Machine-learning estimates, not calculations

{"formula": "P-3m1 SiTe2(0001) on Fm-3m BaSe(100)", "xc": "surrogate r2SCAN+rVV10", "remark": "this method failed a lab check: work of separation", "ideal work of separation [J m⁻²]": 0.44}
{"formula": "P-43m Cu3VS4 (100)/Pbca ZnAs (001)", "xc": "surrogate r2SCAN+rVV10", "ideal work of separation [J m⁻²]": 0.75}
{"formula": "Im-3m Mo (100)/R-3m RbLaS2 (0001)", "xc": "surrogate r2SCAN+rVV10", "remark": "this method failed a lab check: work of separation", "ideal work of separation [J m⁻²]": 0.22}
{"formula": "Pm-3m MgPd (110)/I-42d ZnGeAs2 (110)", "xc": "surrogate r2SCAN+rVV10", "remark": "this method failed a lab check: work of separation", "ideal work of separation [J m⁻²]": 1.7}
{"formula": "P4_2/mnm TaO2 (110)/P-3m1 Ge2As2Te5 (0001)", "xc": "surrogate r2SCAN+rVV10", "remark": "this method failed a lab check: work of separation", "ideal work of separation [J m⁻²]": 0.71}
{"formula": "I4/mmm Gd2BiO2 (001)/Fm-3m Au (111)", "xc": "surrogate r2SCAN+rVV10", "ideal work of separation [J m⁻²]": 2.72}
{"formula": "I4_1md NbP (001)/C2/c LaNbO4 (110)", "xc": "surrogate r2SCAN+rVV10", "remark": "this method failed a lab check: work of separation", "ideal work of separation [J m⁻²]": 1.59}
{"formula": "Fm-3m ThGe (100)/Fm-3m Tl2PtCl6 (100)", "xc": "surrogate r2SCAN+rVV10", "remark": "this method failed a lab check: work of separation", "ideal work of separation [J m⁻²]": 0.6}
{"formula": "Pnnm RuAs2 (101)/Pm-3m SrTiO3 (100)", "xc": "surrogate r2SCAN+rVV10", "ideal work of separation [J m⁻²]": 1.02}
{"formula": "Cmcm HfGe2 (001)/P-3m1 Sb2Te (0001)", "xc": "surrogate r2SCAN+rVV10", "ideal work of separation [J m⁻²]": 0.73}
{"formula": "P21/c PrCuS2(001) on I222 Ag2BaSnS4(001)", "xc": "surrogate r2SCAN+rVV10", "ideal work of separation [J m⁻²]": 0.83}
{"formula": "Fm-3m Cu(111) on Pm-3m TbHg(110)", "xc": "surrogate r2SCAN+rVV10", "ideal work of separation [J m⁻²]": 2.57}
{"formula": "P63/mmc Lu(10-11) on I-42m V3S(100)", "xc": "surrogate r2SCAN+rVV10", "ideal work of separation [J m⁻²]": 3.31}
{"formula": "Pm-3m RbHgF3 (110)/P4_2/mnm SnO2 (110)", "xc": "surrogate r2SCAN+rVV10", "ideal work of separation [J m⁻²]": 1.1}
{"formula": "P4132 Mo3Al2C(110) on Pm-3m RbAu(110)", "xc": "surrogate r2SCAN+rVV10", "remark": "this method failed a lab check: work of separation", "ideal work of separation [J m⁻²]": 1.46}
{"formula": "R-3m NaLuS2 (0001)/R3m InSe (0001)", "xc": "surrogate r2SCAN+rVV10", "ideal work of separation [J m⁻²]": 0.25}